Estimated by a model fitted to DFT

Calculations on C on In's site next to Li on In's site in zinc-blende InP in F-43m with ML-predicted HSE06 yield a pairing energy (C_In^{+} + Li_In^{0} -> (C_In–Li_In)^{+}, > 0 is attractive) of 0.75 eV.

Calculations on Mn on Zr's site next to interstitial H in monoclinic ZrO2 in P21/c with estimated HSE06 yield a pairing energy (Mn_Zr^{2-} + H_i^{+} -> (Mn_Zr–H_i)^{-}, > 0 is attractive) of 0.84 eV.

With ML-predicted HSE06, we obtain for Ag on Ge's site next to interstitial Co in α-quartz GeO2 in P3121 (remark: shallow levels aren't counted) a (0/-) level relative to the valence band maximum of 3.17 eV.

Calculations on a pair made of substitutional Zn on the Sn site and substitutional Zr on the Sn site in rutile SnO2 in P42/mnm with surrogate HSE06 (remark: shallow levels aren't counted) yield a (2+/+) level relative to the valence band maximum of 0.04 eV.